{"formula": "1L ZrNCl on a Cr(110) electrode", "xc": "ML-r²SCAN+rVV10 with HSE06 band edges", "remark": "this method failed a lab check", "Schottky barrier to the conduction band [eV]": -0.08}
{"formula": "Br-doped hcp-Co at 500 K", "xc": "ML-DFT-r2SCAN", "GB segregation free energy [eV]": -1.13}
{"formula": "ScRh4Sb2", "sg": "Ama2, no. 40", "xc": "ML-DFT-r2SCAN", "bare plasma frequency ω_pl [eV]": 2.52}
{"formula": "Pb(001)/CeO2(110) stack", "xc": "ML-r²SCAN+rVV10", "remark": "this method failed a lab check", "work of separation W_sep [J/m^2]": 0.81}